{"formula": "SiC", "sg": "P6_3mc", "case": "hafnium substitutional on silicon (Hf_Si)", "xc": "an ML model of the study of a defect (r2SCAN, against HSE06's band edges)", "remark": "further charges may be stable", "defect's formation energy in mid-gap, under the growth that favours it [eV]": 2.9}
{"formula": "BaSrCa6Ti8O24", "sg": "P2_12_12_1", "case": "vacancy on the barium sublattice (V_Ba), at the defect's most favorable μ limit", "xc": "ML-r2SCAN with HSE06 band edges", "remark": "further charges may be stable", "formation energy with Fermi level in mid gap [eV]": 1.1}
{"formula": "Cs2Te", "sg": "Fm-3m", "case": "titanium substitutional on tellurium (Ti_Te), at the defect's most favorable μ limit", "xc": "ML-r2SCAN+rVV10 with HSE06 band edges", "remark": "further charges may be stable", "formation energy with Fermi level in mid gap [eV]": 2.6}
{"formula": "BaMgZnGa2N4", "sg": "P2/m", "case": "vacancy on the zinc sublattice (V_Zn)", "xc": "an ML model of the study of a defect (r2SCAN, against HSE06's band edges, with one trapped carrier's self-interaction removed)", "remark": "further charges may be stable", "defect's formation energy in mid-gap, under the growth that favours it [eV]": 2.7}
{"formula": "SrPb2NdGaTi3O12", "sg": "P1", "case": "aluminum substitutional on titanium (Al_Ti)", "xc": "an ML model of the study of a defect (r2SCAN, against HSE06's band edges, with one trapped carrier's self-interaction removed)", "remark": "further charges may be stable", "defect's formation energy in mid-gap, under the growth that favours it [eV]": 0.0}
{"formula": "Ba5SiSb2", "sg": "Pnma", "case": "yttrium substitutional on barium (Y_Ba), at the defect's most favorable μ limit", "xc": "ML-r2SCAN+rVV10 with HSE06 band edges", "remark": "further charges may be stable", "formation energy with Fermi level in mid gap [eV]": 0.3}
{"formula": "MgAl6P4Te4", "sg": "F-43m", "case": "hydrogen interstitial (H_i), at the defect's most favorable μ limit", "xc": "ML-r2SCAN+rVV10 with HSE06 band edges", "remark": "further charges may be stable", "formation energy with Fermi level in mid gap [eV]": 1.5}
{"formula": "K2PbOTe", "sg": "P-1", "case": "chlorine substitutional on oxygen (Cl_O)", "xc": "an ML model of the study of a defect (r2SCAN, against HSE06's band edges)", "remark": "further charges may be stable", "defect's formation energy in mid-gap, under the growth that favours it [eV]": 1.5}